Surrogate-model predictions

With surrogate r²SCAN+rVV10, we obtain for I4/mmm NbPd3(101) on Pm-3m HoRh(100) a W_sep of 4.7 J/m2.
With surrogate r²SCAN+rVV10, we obtain for the hexagonal AuSn(0001)/cubic HfW2(100) interface a W_sep of 4 J/m2.
With surrogate r²SCAN+rVV10, we obtain for Pt(001) bonded to AlN(10−10) (remark: this method failed its lab check) a W_sep of 3 J/m2.
Calculations on the rock-salt InTe(110)/bcc W(110) interface with surrogate r²SCAN+rVV10 yield a W_sep of 2.5 J/m2.